Estimates for ideal, clean interfaces

crystal; functional; remark; work of separation W_sep [J/m2]
I4/mmm Y2BiO2(001) grown on P2_13 ZrOS(110); ML-predicted r²SCAN+rVV10; this method failed a lab check: work of separation; 1.8
Fd-3m LaRu2(110) grown on Pbca PdS2(001); ML-predicted r²SCAN+rVV10; this method failed a lab check: work of separation; 1.96
Fm-3m Rb2PtCl6(111) grown on Pnma CaH2(001); ML-predicted r²SCAN+rVV10; -; 0.57
Pbam Y4C5(110) grown on C2/c ZnSiO3(110); ML-predicted r²SCAN+rVV10; this method failed a lab check: work of separation; 1.86